Surrogate-model predictions

- HfO2 (space group Pca21), iron migration by the interstitial mechanism, polar orthorhombic, charge +2: ML-estimated HSE06 migration barrier 2.77 eV
- diamond, Ag_C substitutional defect as a nearest neighbour of Be substituting for C: estimated HSE06 binding energy (positive if they attract) (between neutral defects) 6.77 eV
- β-Si3N4, Na interstitial beside S substituting for N: estimated HSE06 binding energy with the Fermi level at the conduction band's bottom 0.77 eV
- rock-salt MgO, single Li atom replacing Mg and interstitial C on neighbouring sites: ML-HSE06 binding energy when E_F lies at the valence band's top 2.64 eV
- ZnSe (space group F-43m), vacancy-assisted P on Se sites (with V_Se) with charge -1, zinc-blende: ML-predicted r2SCAN energy barrier for diffusion (excluding formation) 2.28 eV
- h-BN (space group P63/mmc), first-neighbour pair formed by C occupying one N site and Sr substituting for B: estimated HSE06 (remark: shallow levels aren't counted) +1/0 level relative to the VBM 1.23 eV
- rutile SnO2, nearest-neighbor pair of a Ta_Sn substitution and B substituting for Sn: ML-predicted HSE06 (remark: shallow levels aren't counted) transition level above valence band (+2/+1) 0.2 eV
- wurtzite GaN (space group P63mc), Cl_i interstitial beside substitutional Si on the Ga sublattice: surrogate HSE06 pair binding energy (Si_Ga(+1) + Cl_i(0) → Si_Ga–Cl_i(+1)) 0.21 eV
- 4H-SiC, Ge on the Si site paired with interstitial Ni: ML-predicted HSE06 (remark: shallow levels aren't counted) thermodynamic charge transition level (0/-1) from the valence band 3.01 eV
- α-quartz SiO2 (space group P3221), Zn atom occupying a Si site paired with interstitial F: ML-estimated HSE06 E_B (neutral) 1.4 eV
- wurtzite AlN (space group P63mc), Ta on the Al site next to an extra, interstitial O atom: ML-predicted HSE06 binding energy associated with Ta_Al(+2) + O_i(0) → Ta_Al–O_i(+2) 0.41 eV
- diamond-cubic Ge, O_Ge-H_i pair: ML-estimated HSE06 complex binding energy for total charge +1 2.05 eV
- monoclinic ZrO2 (space group P21/c), complex of Mg in place of one Zr atom and a Mn_i interstitial: ML-estimated HSE06 binding energy at E_F = the host's own trapped hole's level -0.03 eV
- α-Al2O3, one Ni atom in place of a host Al atom immediately neighbouring Y on the Al sublattice: ML-HSE06 complex binding energy for total charge -3 0.59 eV
- GeO2 (space group P42/mnm), Se_O with a neighbouring V_O in charge state 0, rutile: surrogate r2SCAN migration energy 3.76 eV
- fluorite CeO2, substitutional Ge on the Ce sublattice next to a V_Ce vacancy: surrogate HSE06 binding energy of the pair in charge state -4 0.83 eV